Within ML-r2SCANh, Y3CuSiS7 (P21/c, #14) is found to have an estimated band gap of 2.84 eV.